# Values estimated by a neural network for real and hypothetical materials (not simulated directly)

Compound & Space group & System & Functional & Result \\
\hline
indium tantalum oxide (InTa7O19) & P-6c2 & N(i) & ML-r²SCAN, against HSE06's band edges & ionisation energy of the defect's deepest level with respect to the closer band edge 1.78 eV \\
SiPO4 & C2/m & at 300 K & ML-r²SCAN+U & median mean free path of heat-carrying phonons 29.5 nm \\